Surrogate-model predictions

When Lu at the Y position complexed with Si at the O position in C-type Y2O3 is calculated with ML-estimated HSE06, the binding energy (positive if they attract) (Lu_Y(0) + Si_O(-2) → Lu_Y–Si_O(-2)) is 0.32 eV. We ran ML-HSE06 on P migration by the vacancy mechanism in AlN (P63mc) (wurtzite, on N's site, paired with a vacancy of N, charge -1) and found that its migration barrier is 5.01 eV. We ran ML-HSE06 on Be at the In position complexed with Ge at the In position in bixbyite In2O3 (Ia-3) and found that its binding energy (positive if they attract) (Fermi level at the host's own trapped hole's level) is -0.49 eV. When an O vacancy complexed with interstitial Li in ceria (CeO2) (Fm-3m) is calculated with ML-HSE06, the binding energy (positive if they attract) (v_O(0) + Li_i(+1) → v_O–Li_i(+1)) is 0.6 eV. When Ca at the Ga position complexed with interstitial Co in monoclinic Ga2O3 is calculated with ML-HSE06, the binding energy (positive if they attract) (Fermi level at mid-gap) is 0.99 eV. We ran estimated HSE06 on Y at the Al position complexed with interstitial C in sapphire (Al2O3) and found that its binding energy (positive if they attract) (Y_Al(0) + C_i(-2) → Y_Al–C_i(-2)) is 0.72 eV. We ran surrogate HSE06 on Ga at the S position complexed with Ga at the Zn position in zinc blende ZnS (F-43m) (remark: shallow levels aren't counted) and found that its transition level above valence band (+2/+1) is 0.45 eV. We ran ML-HSE06 on Y at the Mo position complexed with interstitial Ni in 2H-MoS2 (remark: shallow levels aren't counted) and found that its transition level above valence band (0/-1) is 0.22 eV. When Ba at the Zr position complexed with C at the O position in m-ZrO2 is calculated with surrogate HSE06, the binding energy (positive if they attract) (Ba_Zr(-2) + C_O(0) → Ba_Zr–C_O(-2)) is 1.13 eV. We ran ML-predicted HSE06 on Ga on Zn's site next to Sn on Zn's site in wurtzite ZnO (P63mc) (remark: shallow levels aren't counted) and found that its transition level above valence band (+2/+1) is 2.09 eV. We ran ML-predicted HSE06 on Mg at the Si position complexed with Nb at the Si position in α-quartz SiO2 (P3221) (remark: shallow levels aren't counted) and found that its transition level above valence band (+1/0) is 1.98 eV. We ran ML-predicted HSE06 on Ge at the W position complexed with Ti at the W position in 2H-WSe2 and found that its binding energy (positive if they attract) (Ge_W(-1) + Ti_W(-2) → Ge_W–Ti_W(-3)) is -0.8 eV.